ML-DFT (r2SCAN) gives the (116) surface of TaCuAl4 [I4/mmm] a surface energy per unit area of 1.6 J m-2. ML-DFT (r2SCAN) predicts that an Y4GaN3(10-14) slab [P6_3/mmc] has a surface energy per unit area of 1.4 J m-2. ML-DFT (r2SCAN) predicts that a CuVO3(0001) slab [R-3] has a surface energy per unit area of 0.5 J m-2. ML-DFT (r2SCAN) predicts that a GeTc6Al6(0 1 0) slab [Immm] has a surface energy per unit area of 1.8 J m-2. ML-DFT (r2SCAN) predicts that an AgNbTa2O8(1 0 0) slab [P2/c] has a surface energy per unit area of 0.6 J m-2. ML-DFT (r2SCAN) gives a Sr2SmSbO6(1 1 0) slab [P2_1/c] a surface energy per unit area of 1.3 J m-2. ML-DFT (r2SCAN) predicts that the (001) surface of Sc6C2ON2 [C2/m] has a surface energy per unit area of 1.6 J m-2. ML-DFT (r2SCAN) predicts that a Zr5Ga6Rh5(0 1 0) slab [Pnma] has a surface energy per unit area of 1.8 J m-2. ML-DFT (r2SCAN) gives the (001) surface of Ba2Zr3S8 [C2/m] a surface energy per unit area of 0.4 J m-2. ML-r2SCAN+rVV10 predicts that a zircon-type thulium vanadate(1 0 1) slab has a surface energy per unit area of 1.2 J m-2. ML-DFT (PBEsol) gives a Ca2Cu2Ga(1 1 0) slab [Immm] a surface energy per unit area of 0.9 J m-2. ML-DFT (r2SCAN) predicts that a cubic calcium manganite(1 1 0) slab has a surface energy per unit area of 1.4 J m-2. ML-r2SCAN+rVV10 gives an Al2BiSb(1 0 1) slab [Amm2] a surface energy per unit area of 0.6 J m-2. ML-r2SCAN+rVV10 gives the (1 0 2) face of zinc silicon arsenide (ZnSiAs2) [I-42d] a surface energy per unit area of 0.9 J m-2. ML-r2SCAN+rVV10 predicts that a Sr2AlGa4SbTe9(22-43) slab [P6_222] has a surface energy per unit area of 0.5 J m-2. ML-r2SCAN+rVV10 predicts that an In23S28(2 0 -3) slab [Cm] has a surface energy per unit area of 0.4 J m-2. ML-DFT (r2SCAN) gives an Y3Pd2(1 1 1) slab [P4/mbm] a surface energy per unit area of 1.1 J m-2. ML-r2SCAN+rVV10 predicts that the (10-2) surface of KBa6Bi9As2Pd4 [Pm] has a surface energy per unit area of 0.6 J m-2. ML-r2SCAN+rVV10 predicts that the (102) surface of SbBi3Se6 [P21/m] has a surface energy per unit area of 0.3 J m-2. ML-r2SCAN+rVV10 gives an Y5PtTe5(2 0 -1) slab [C2/m] a surface energy per unit area of 0.6 J m-2. ML-r2SCAN+rVV10 predicts that a PdIn2GeS4(1 0 2) slab [P1] has a surface energy per unit area of 0.6 J m-2. ML-DFT (r2SCAN) gives a Th2N2Po(0 0 1) slab [I4/mmm] a surface energy per unit area of 0.8 J m-2. ML-r2SCAN+rVV10 predicts that a NiGa2Sb3(11-20) slab [P3m1] has a surface energy per unit area of 0.7 J m-2. ML-r2SCAN+rVV10 predicts that the (1 0 2) face of cadmium thiogallate (CdGa2S4) [I-42m] has a surface energy per unit area of 0.6 J m-2.